# ML estimates for real and hypothetical materials

We ran ML-r2SCAN on rhombohedral Cr3AlZn2S8 (No. 166) and found that its predicted bandgap energy is 1.81 eV.
When CaGe2O5 (Pbam) is calculated with ML-r2SCAN (remark: without LO-TO splitting), the ω_max(Γ) is 827 1/cm.
When Hf7Zn25Cu3Ni (Pm-3m) is calculated with ML-r2SCAN, the predicted bandgap energy is 0.00 eV.
When amorphous Ge20Se60Sb20 is calculated with an ML model of a learned potential, the density is 4.55 g/cm^3.